Rough figures, taken from calculations and perturbed at random

approximate HSE06 predicts that an extra H atom between lattice sites next to the Se_Si substitutional defect in silicon has a binding energy for E_F pinned at the valence band's top of 0.74 eV.

approximate HSE06 gives a single Sc atom replacing Zr directly beside the O vacancy in monoclinic ZrO2 a neutral complex dissociation energy of 4.1 eV.

approximate HSE06 gives calcium substituting for aluminum paired with a copper atom at an interstitial site in α-Al2O3 a charge-conserving binding energy for Ca_Al(0) + Cu_i(+2) → Ca_Al–Cu_i(+2) of 1.28 eV.

approximate HSE06 gives substitutional Mg on the Hf site in the first coordination shell of the V_O defect in monoclinic HfO2 in P21/c an energy released by the reaction Mg_Hf(-2) + v_O(+2) → Mg_Hf–v_O(0) of 1.85 eV.

approximate HSE06 predicts that the O_C-V_C pair in 3C-SiC in F-43m has a pair binding energy for a Fermi level at mid-gap of -0.07 eV.

approximate HSE06 gives the 1NN complex of the V_B defect with the Mg-on-B substitution in h-BN in P63/mmc (remark: Mg_B–v_B(-3) may not be converged; Mg_B–v_B can rearrange into a lower defect; v_B can rearrange into a lower defect) a binding energy (positive if they attract) (Mg_B(-1) + v_B(-2) → Mg_B–v_B(-3)) of 0.85 eV.

approximate HSE06 predicts that gallium on the arsenic site paired with a zinc atom occupying a gallium site in zinc-blende GaAs in F-43m has an energy gain upon Ga_As(0) + Zn_Ga(-1) → Ga_As–Zn_Ga(-1) of 0.35 eV.